crystal	functional	remark	formation energy [eV/atom]
amorphous aluminum boron magnesium silicon oxynitride (Al0.48B0.3Mg0.13Si0.09O1.351N0.086)	ML-r2SCAN+rVV10	a learned potential made the glass	-2.84
a-C0.84B0.08Fe0.08 (ρ = 2.551 g/cm³)	ML-r2SCAN+rVV10	a learned potential made the glass	0.55
a-Mo0.78H0.22 (ρ = 2.692 g/cm³)	ML-r2SCAN+rVV10	a learned potential made the glass	0.40
amorphous silicon-boron-hydrogen (35 at.% Si, 30 at.% B and 35 at.% H, ρ = 1.946 g/cm³)	ML-r2SCAN+rVV10	a learned potential made the glass	0.13
a-Hf0.79Ge0.21Ox	ML-r2SCAN+rVV10	a learned potential made the glass	-3.30
amorphous silicon boron oxynitride (Si0.79B0.21O0.55N0.897)	ML-r2SCAN+rVV10	a learned potential made the glass	-1.63
a-In0.49Al0.41Ga0.07Zn0.03O1.48	ML-r2SCAN+rVV10	a learned potential made the glass	-2.37
a-Zr0.43Si0.4Ba0.17O1.83	ML-r2SCAN+rVV10	a learned potential made the glass	-3.35